CaCu4Ge8 (space group I4/mmm) by ML-DFT (r2SCAN) -> CIELAB lightness 88
Al7CrIn14As14Ir5Ru35 (space group P-3m1, no. 164) by ML-DFT (r2SCAN) -> CIELAB lightness 77
AcHf2Si2 (space group P4/nmm, no. 129) by ML-DFT (r2SCAN) -> CIELAB lightness 75
Ca2Al3Ir6Pd4Au5 (space group I-4m2, no. 119) by ML-DFT (r2SCAN) -> CIELAB lightness 81
SrLaPt2B2 (space group P-3m1, no. 164) by ML-DFT (r2SCAN) -> CIELAB lightness 72
HgIrSe3 (space group P63/mmc) by ML-DFT (r2SCAN) -> CIELAB lightness 68
Ca7La2In12Mo9W (space group C2, no. 5) by ML-DFT (r2SCAN) -> CIELAB lightness 79
TlV4Se5S3 (space group Cm, no. 8) by ML-DFT (r2SCAN) -> CIELAB lightness 67